Learned estimates of DFT results for real and hypothetical materials (not simulated directly):

[ML-TASK] Ba5Na2Te5Se in P-1: predicted band gap = 3.21 eV